Surrogate-model predictions

Crystal	Space group	System	Theory	Remark	Acceptor level (0/-) above Ev [eV]
wurtzite AlN	P6_3mc, No. 186	Si dopant on an Al site complexed with a Ta dopant on an Al site	estimated DFT-HSE06	shallow levels aren't counted	4.93